A fitted model's guesses for real and hypothetical materials (not calculations)

[ML-r²SCAN+rVV10 shifted to the HSE06 gap] Ba3Hf3SnTe5Se12 (P-1, No. 2): refractive index n in the crystallographic c direction at λ = 589 nm = 3.82
[ML-r²SCAN shifted to the HSE06 gap] Nd3HfO7 (Amm2, No. 38): refractive index n in the crystallographic c direction at λ = 589 nm = 2.15
[ML-r²SCAN+rVV10 shifted to the HSE06 gap] KNaMg2Sb2 (P4mm, No. 99): refractive index n in the crystallographic c direction at λ = 589 nm = 3.33
[ML-r²SCAN shifted to the HSE06 gap] Mg2CuScO3Se (P4/nmm): refractive index n in the crystallographic c direction at λ = 589 nm = 2.41
[ML-r²SCAN+rVV10 shifted to the HSE06 gap] NaGaTi2O6 (Cmcm, No. 63): refractive index n in the crystallographic c direction at λ = 589 nm = 2.00
[ML-r²SCAN+U+rVV10 shifted to the HSE06 gap] CsAg2MnBr5 (I4/mcm, No. 140): refractive index n in the crystallographic c direction at λ = 589 nm = 2.01
[ML-r²SCAN+rVV10 shifted to the HSE06 gap] Cs5RbBi2 (P-6m2, No. 187): refractive index n in the crystallographic c direction at λ = 589 nm = 2.46
[ML-r²SCAN shifted to the HSE06 gap] RbTlGe2Pd2O8 (P-1, No. 2): refractive index n in the crystallographic c direction at λ = 589 nm = 2.08
[ML-r²SCAN shifted to the HSE06 gap] Na2SrCl4 (Cmc21): refractive index n in the crystallographic c direction at λ = 589 nm = 1.64
[ML-r²SCAN shifted to the HSE06 gap] NaCuPO4 (Cmce): refractive index n in the crystallographic c direction at λ = 589 nm = 1.71
[ML-r²SCAN shifted to the HSE06 gap] yttrium(III) selenate (R-3c, No. 167): refractive index n in the crystallographic c direction at λ = 589 nm = 1.59
[ML-r²SCAN+rVV10 shifted to the HSE06 gap] CsRbZr2Ag2Se6 (P-1, No. 2): refractive index n in the crystallographic c direction at λ = 589 nm = 3.10
[ML-r²SCAN shifted to the HSE06 gap] Nd4Si3S12 (R3c, No. 161): refractive index n in the crystallographic c direction at λ = 589 nm = 2.59
[ML-r²SCAN shifted to the HSE06 gap] sodium metaniobate (Cmcm, No. 63): refractive index n in the crystallographic c direction at λ = 589 nm = 2.30
[ML-r²SCAN shifted to the HSE06 gap] KSb2S4 (Imm2): refractive index n in the crystallographic c direction at λ = 589 nm = 3.02
[ML-r²SCAN shifted to the HSE06 gap] ScS2 (P21/c): refractive index n in the crystallographic c direction at λ = 589 nm = 3.62
[ML-r²SCAN+rVV10 shifted to the HSE06 gap] Na2Ag2SiSe4 (Immm): refractive index n in the crystallographic c direction at λ = 589 nm = 2.66
[ML-r²SCAN+rVV10 shifted to the HSE06 gap] Cs2Hf(BO3)2 (R-3m, No. 166): refractive index n in the crystallographic c direction at λ = 589 nm = 1.72
[ML-r²SCAN shifted to the HSE06 gap] Si16BC14N (I-42m, No. 121): refractive index n in the crystallographic c direction at λ = 589 nm = 2.63
[ML-r²SCAN shifted to the HSE06 gap] Sc2SO6 (P42/mnm, No. 136): refractive index n in the crystallographic c direction at λ = 589 nm = 2.02
[ML-r²SCAN shifted to the HSE06 gap] NaMgGaF6 (P-31c): refractive index n in the crystallographic c direction at λ = 589 nm = 1.38
[ML-r²SCAN shifted to the HSE06 gap] Cs2LiRh3F12 (P21/c, No. 14): refractive index n in the crystallographic c direction at λ = 589 nm = 1.76
[ML-r²SCAN+rVV10 shifted to the HSE06 gap] HfSiS4 (P-6m2, No. 187): refractive index n in the crystallographic c direction at λ = 589 nm = 2.54
[ML-r²SCAN+rVV10 shifted to the HSE06 gap] In3SSe3Cl (R3m, No. 160): refractive index n in the crystallographic c direction at λ = 589 nm = 2.72